compound; functional; remark; formation energy E_f [eV per atom]
amorphous Y67B33 oxide; ML-r²SCAN+rVV10; a learned potential made the glass; -3.50